## amorphous Sn–Cu–Mo–N (36 at.% Sn, 30 at.% Cu, 17 at.% Mo and 17 at.% N)
ML-r2SCAN results
remark: a learned potential made the glass
density: 7.56 g/cm³